According to ML-r²SCAN, Cr2Zn4Mg5Ba2 in P4/mmm, No. 123 has an interband ε2 (1 eV) of 32.6.
According to ML-r²SCAN, PdMnCrMo in F-43m, No. 216 has an interband ε2 (1 eV) of 45.9.
According to ML-r²SCAN, Zr6NiGa2 in P-62m has an interband ε2 (1 eV) of 25.1.
According to ML-r²SCAN, Rh3IrNi8Ga9Sc12 in P-62m, No. 189 has an interband ε2 (1 eV) of 27.7.
At the ML-r²SCAN level, Ir4SiB in P4/mcc, No. 124 shows an interband ε2 (1 eV) of 31.4.
At the ML-r²SCAN level, Ni4BaSb6 in I-42m, No. 121 shows an interband ε2 (1 eV) of 29.1.
At the ML-r²SCAN level, IrZr6As2 in P-62m, No. 189 shows an interband ε2 (1 eV) of 35.7.
According to ML-r²SCAN, Lu6Ir7Ga16 in Fm-3m has an interband ε2 (1 eV) of 36.7.
At the ML-r²SCAN level, In5ZnBa6 in Cmmm, No. 65 shows an interband ε2 (1 eV) of 23.9.
According to ML-r²SCAN, Zn4Sc13Zr6HfP3 in R-3m, No. 166 has an interband ε2 (1 eV) of 35.2.
At the ML-r²SCAN level, In3Ni2Sr in P6/mmm, No. 191 shows an interband ε2 (1 eV) of 24.0.
At the ML-r²SCAN level, La5PtIn2 in Pbam shows an interband ε2 (1 eV) of 36.2.
According to ML-r²SCAN, ZnPdYSi2 in P4/nmm, No. 129 has an interband ε2 (1 eV) of 26.2.
At the ML-r²SCAN+rVV10 level, Tl2RhSc in P4/nmm, No. 129 shows an interband ε2 (1 eV) of 40.3.
At the ML-r²SCAN level, CaAlPd in P4/nmm, No. 129 shows an interband ε2 (1 eV) of 24.0.
According to ML-r²SCAN, CoNi3GaGe3 in R3 has an interband ε2 (1 eV) of 35.9.
At the ML-r²SCAN level, ZrGa4Cu6Mo3Pd3 in I-4 shows an interband ε2 (1 eV) of 38.3.
At the ML-r²SCAN level, Au15Al3Ti2Ba5 in Pmm2, No. 25 shows an interband ε2 (1 eV) of 34.0.
At the ML-r²SCAN level, SnNiCu4Ca2P7 in P2/c, No. 13 shows an interband ε2 (1 eV) of 16.3.
At the ML-r²SCAN level, AuNb14Mo in P4/mmm, No. 123 shows an interband ε2 (1 eV) of 53.5.
According to ML-r²SCAN+rVV10, Re6CaTe8 in R-3, No. 148 has an interband ε2 (1 eV) of 4.20.
According to ML-r²SCAN, SnLuPdLa in P-6m2, No. 187 has an interband ε2 (1 eV) of 29.9.
At the ML-r²SCAN+rVV10 level, Th3MgNi5As8 in Pmmm shows an interband ε2 (1 eV) of 25.9.
At the ML-r²SCAN level, AlRuCa in P4/nmm, No. 129 shows an interband ε2 (1 eV) of 17.0.